Estimated by a model fitted to DFT

ML-predicted r2SCAN+rVV10 gives α-Ga (111) deposited on hexagonal Co (0001) a W$_{sep}$ of 3.2 J m⁻². ML-predicted r2SCAN+rVV10 predicts that monoclinic NbAs$_2$ (20$\bar{1}$) deposited on cubic V$_3$Sn (110) has a W$_{sep}$ of 3.9 J m⁻². ML-predicted r2SCAN+rVV10 predicts that cubic LaRh$_2$ (110) deposited on antifluorite Ir$_2$P (110) has a W$_{sep}$ of 3.9 J m⁻². ML-predicted r2SCAN+rVV10 gives pyrochlore Bi$_2$Ir$_2$O$_7$ (111) deposited on rhombohedral RbNdO$_2$ (0001) (remark: this method failed a lab check: work of separation) a W$_{sep}$ of 1 J m⁻². ML-predicted r2SCAN+rVV10 gives CuPd (110) on a TaSi$_2$ (0001) (C40 type) substrate (remark: this method has passed no lab check, and failed one on pairs that react) a W$_{sep}$ of 4 J m⁻². ML-predicted r2SCAN+rVV10 gives fcc Au (110) deposited on 413 MAX phase AlTi$_4$N$_3$ (0001) a W$_{sep}$ of 4.2 J m⁻². ML-predicted r2SCAN+rVV10 gives monoclinic CuAl (11$\bar{2}$) deposited on rock-salt MgO (100) (remark: this method failed a lab check: work of separation) a W$_{sep}$ of 0.8 J m⁻². ML-predicted r2SCAN+rVV10 predicts that cubic LaSe (100) deposited on cubic RhSi (100) has a W$_{sep}$ of 2 J m⁻². ML-predicted r2SCAN+rVV10 gives Pm-3m RuAl(110) on Cmce Ga(111) a W$_{sep}$ of 3.4 J m⁻². ML-predicted r2SCAN+rVV10 predicts that α-V$_2$C (110) deposited on orthorhombic Ba$_2$ZnBi$_2$ (010) (remark: this method failed a lab check: work of separation) has a W$_{sep}$ of 1.4 J m⁻². ML-predicted r2SCAN+rVV10 predicts that cubic Li$_2$S (110) deposited on perovskite GdScO$_3$ (100) has a W$_{sep}$ of 1.2 J m⁻². ML-predicted r2SCAN+rVV10 gives Ni (111) on a VSi$_2$ (0001) (C40 type) substrate (remark: this method has passed no lab check, and failed one on pairs that react) a W$_{sep}$ of 4.7 J m⁻². ML-predicted r2SCAN+rVV10 gives Cmce CoGe2(110) on I4mm Pb2ZrTiO6(110) [perovskite (100)] (remark: this method failed a lab check: work of separation) a W$_{sep}$ of 1.4 J m⁻². ML-predicted r2SCAN+rVV10 gives tetragonal Hf$_2$Si (101) deposited on orthorhombic CaCl$_2$ (100) (remark: this method failed a lab check: work of separation) a W$_{sep}$ of 0.8 J m⁻². ML-predicted r2SCAN+rVV10 gives orthorhombic CaZrO$_3$ (010) deposited on tetragonal BiOI (001) a W$_{sep}$ of 0.5 J m⁻². ML-predicted r2SCAN+rVV10 gives cubic BP (100) deposited on half-Heusler ThNiSn (110) a W$_{sep}$ of 2.8 J m⁻². ML-predicted r2SCAN+rVV10 predicts that Fm-3m Ag(110) on Pnma ZrPtGe(101) has a W$_{sep}$ of 2.1 J m⁻². ML-predicted r2SCAN+rVV10 gives Cu (001) on a CaO (110) (rock salt type) substrate (remark: this method failed a lab check: a work of adhesion's change between two substrates) a W$_{sep}$ of 1.6 J m⁻². ML-predicted r2SCAN+rVV10 gives monoclinic ZrSe$_3$ (101) deposited on orthorhombic CaNb$_2$O$_4$ (100) a W$_{sep}$ of 1.4 J m⁻². ML-predicted r2SCAN+rVV10 gives monoclinic ScAl$_3$N$_4$ (010) [wurtzite (11-20)] deposited on β-K$_2$SO$_4$ (100) a W$_{sep}$ of 0.8 J m⁻². ML-predicted r2SCAN+rVV10 predicts that hexagonal Nb$_2$GaC (0001) deposited on fcc Pt (100) has a W$_{sep}$ of 6.5 J m⁻². ML-predicted r2SCAN+rVV10 predicts that cubic Co$_2$MnGa (110) deposited on cubic TiNiSn (110) (remark: this method failed a lab check: work of separation) has a W$_{sep}$ of 4.3 J m⁻². ML-predicted r2SCAN+rVV10 predicts that Ga (010) on a ZrO2-terminated BaZrO$_3$ (001) (cubic perovskite type) substrate (remark: this method failed a lab check: a work of adhesion's change between two substrates) has a W$_{sep}$ of 0.8 J m⁻². ML-predicted r2SCAN+rVV10 predicts that Fm-3m Ir(100) on Fm-3m CeO2(110) (remark: this method failed a lab check: work of separation) has a W$_{sep}$ of 2 J m⁻². ML-predicted r2SCAN+rVV10 gives hexagonal Dy (10$\bar{1}$0) deposited on tetragonal BiOBr (001) (remark: this method failed a lab check: work of separation) a W$_{sep}$ of 1.2 J m⁻². ML-predicted r2SCAN+rVV10 predicts that hexagonal MoTe$_2$ (0001) deposited on hexagonal Na$_3$Sb (10$\bar{1}$0) has a W$_{sep}$ of 0.3 J m⁻². ML-predicted r2SCAN+rVV10 predicts that bcc Li (111) deposited on tetragonal Nb$_3$B$_2$ (110) has a W$_{sep}$ of 2.7 J m⁻². ML-predicted r2SCAN+rVV10 gives Cu (111) on a SnO (001) (litharge type) substrate (remark: this method failed a lab check: a work of adhesion's change between two substrates) a W$_{sep}$ of 1.3 J m⁻². ML-predicted r2SCAN+rVV10 predicts that L12 ScRh$_3$ (111) deposited on orthorhombic BaPdS$_2$ (110) (remark: this method failed a lab check: work of separation) has a W$_{sep}$ of 1.8 J m⁻². ML-predicted r2SCAN+rVV10 predicts that fcc Pd (111) deposited on tetragonal CuAu (001) has a W$_{sep}$ of 3.8 J m⁻². ML-predicted r2SCAN+rVV10 gives Cd(0001) on Al-ended Ti3AlC2(0001) (312 MAX structure) (remark: this method has passed no lab check, and failed one on pairs that react) a W$_{sep}$ of 1.5 J m⁻². ML-predicted r2SCAN+rVV10 gives Ti (0001) on a BeO (11$\bar{2}$0) (wurtzite type) substrate (remark: this method failed a lab check: a work of adhesion's change between two substrates) a W$_{sep}$ of 1.9 J m⁻².